Hf2TiPt4Sb4 in I-42m, tetragonal, for T = 300 K by ML-r²SCAN -> kL (no isotope scattering) 10 W/m-K
CaZn4O5 in P3m1, trigonal by ML-r²SCAN -> directionally averaged lattice thermal conductivity κl at room temperature for a monoisotopic composition (Peierls–Boltzmann equation, r2SCAN) 13 W/m-K